Properties predicted by machine learning for possibly hypothetical materials:

Zr2O [Pbcn, no. 60], (110)-oriented surface
functional: ML-r²SCAN
work function φ: 3.23 eV